Estimated by a model fitted to DFT

[ML-estimated r2SCAN+rVV10] hexagonal Mg(10-10) deposited on tetragonal CuInS2(101) (remark: this method failed a lab check: work of separation): work of separation W_sep = 1.37 J/m²
[ML-estimated r2SCAN+rVV10] P63/mmc TiSe(10-10) on P63/mmc Co(0001): work of separation W_sep = 2.62 J/m²
[ML-estimated r2SCAN+rVV10] orthorhombic Pd7Se4(010) deposited on cubic KI(100) (remark: this method failed a lab check: work of separation): work of separation W_sep = 0.56 J/m²
[ML-estimated r2SCAN+rVV10] tetragonal NbAs(001) deposited on orthorhombic NiSi(011): work of separation W_sep = 3.76 J/m²
[ML-estimated r2SCAN+rVV10] tetragonal ZrSiS(001) deposited on hexagonal CdS(11-20) (remark: this method failed a lab check: work of separation): work of separation W_sep = 0.36 J/m²
[ML-estimated r2SCAN+rVV10] cubic ScS(100) deposited on orthorhombic GdGaO3(001) (remark: this method failed a lab check: work of separation): work of separation W_sep = 1.84 J/m²
[ML-estimated r2SCAN+rVV10] cubic PrB6(111) deposited on cubic CoGa(110): work of separation W_sep = 2.11 J/m²
[ML-estimated r2SCAN+rVV10] rhombohedral Al2O3(0001) deposited on tetragonal BaWO4(112): work of separation W_sep = 1.22 J/m²
[ML-estimated r2SCAN+rVV10] Pt(111) on LaInO3(010) (orthorhombic perovskite structure) (remark: this method failed a lab check: a work of adhesion's change between two substrates): work of separation W_sep = 1.99 J/m²
[ML-estimated r2SCAN+rVV10] tetragonal TaRu(110) deposited on hexagonal AuSn(0001): work of separation W_sep = 2.92 J/m²
[ML-estimated r2SCAN+rVV10] monoclinic ZrS3(001) deposited on orthorhombic Ca2SiO4(010): work of separation W_sep = 0.36 J/m²
[ML-estimated r2SCAN+rVV10] tetragonal RuO2(110) deposited on hexagonal Zr2InN(10-10): work of separation W_sep = 2.92 J/m²